Surrogate-model predictions

According to ML-r²SCAN+rVV10, Pm-3m ZrRh3(110) on Fdd2 Sr3As4(010) (remark: this method failed a lab check: work of separation) has a work of separation of 2.65 J/m².

According to ML-r²SCAN+rVV10, orthorhombic Cu3PSe4 (110) with a cubic FeCo (110) overlayer (remark: this method failed a lab check: work of separation) has a work of separation of 2.02 J/m².

At the ML-r²SCAN+rVV10 level, cubic TaC (100) with an orthorhombic BaPd (010) overlayer shows a work of separation of 1.08 J/m².

At the ML-r²SCAN+rVV10 level, cubic Ag (100) with an orthorhombic TaB (111) overlayer shows a work of separation of 2.76 J/m².

According to ML-r²SCAN+rVV10, rhombohedral Ba3Nb2O8 (0001) with a cubic CoSi (111) overlayer (remark: this method failed a lab check: work of separation) has a work of separation of 0.9 J/m².

According to ML-r²SCAN+rVV10, orthorhombic TiGe2 (010) with a trigonal V6C5 (0001) overlayer has a work of separation of 4 J/m².

At the ML-r²SCAN+rVV10 level, cubic PdAs2 (111) with a cubic NiMnSb (111) overlayer shows a work of separation of 2.92 J/m².

According to ML-r²SCAN+rVV10, trigonal PtTe2 (0001) with a tetragonal NbAs (101) overlayer has a work of separation of 0.99 J/m².

According to ML-r²SCAN+rVV10, cubic Co2MnGe (110) with a cubic V3Ge (110) overlayer has a work of separation of 5.05 J/m².

According to ML-r²SCAN+rVV10, Cmcm ScGe2(010) on Fm-3m ErAs(100) has a work of separation of 1.48 J/m².

According to ML-r²SCAN+rVV10, tetragonal Ba2ZrO4 (001) with a cubic YB6 (110) overlayer (remark: this method failed a lab check: work of separation) has a work of separation of 1.27 J/m².

At the ML-r²SCAN+rVV10 level, monoclinic V2O5 (001) with a rhombohedral Ge4As2Te7 (0001) overlayer shows a work of separation of 0.39 J/m².

At the ML-r²SCAN+rVV10 level, Pm-3m HfRu(100) on P42/mnm IrO2(100) shows a work of separation of 5.83 J/m².

According to ML-r²SCAN+rVV10, rhombohedral RbLaS2 (0001) with a cubic TiTc (110) overlayer (remark: this method failed a lab check: work of separation) has a work of separation of 0.3 J/m².

According to ML-r²SCAN+rVV10, hexagonal Lu (10-10) with an orthorhombic SrNbO3 (010) overlayer has a work of separation of 2.49 J/m².

At the ML-r²SCAN+rVV10 level, tetragonal SnO2 (100) with a monoclinic Pt3Si (10-1) overlayer (remark: this method failed a lab check: work of separation) shows a work of separation of 1.39 J/m².

According to ML-r²SCAN+rVV10, an Al (111)/fluorite-structured BaF2 (111) stack (remark: this method failed a lab check: a work of adhesion's change between two substrates) has a work of separation of 0.51 J/m².

According to ML-r²SCAN+rVV10, tetragonal Ti5Te4 (110) with a tetragonal W5Si3 (101) overlayer has a work of separation of 1.74 J/m².

According to ML-r²SCAN+rVV10, cubic YNi2 (100) with a monoclinic Nb2Se3 (10-1) overlayer has a work of separation of 1.81 J/m².

At the ML-r²SCAN+rVV10 level, a Re (0001)/wolframite-structured MgWO4 (010) stack (remark: this method failed a lab check: a work of adhesion's change between two substrates) shows a work of separation of 1.1 J/m².

According to ML-r²SCAN+rVV10, orthorhombic Ni3B (011) with a hexagonal Ta2AlC (0001) overlayer has a work of separation of 5.46 J/m².

At the ML-r²SCAN+rVV10 level, Pm-3m BaNbO3(100) on P-4m2 AlInAs2(001) [zincblende (100)] (remark: this method failed a lab check: work of separation) shows a work of separation of 1.4 J/m².

According to ML-r²SCAN+rVV10, P213 CoSi(100) on I4/mmm Gd2BiO2(001) has a work of separation of 2.45 J/m².

At the ML-r²SCAN+rVV10 level, Pm-3m ScPt(111) on I41/a BaMoO4(001) (remark: this method failed a lab check: work of separation) shows a work of separation of 1.36 J/m².